Surrogate-model predictions

diamond, Ge on the C sublattice directly beside an extra Cr atom between lattice sites / surrogate HSE06 / fixed-charge binding energy (q = 0) 0.86 eV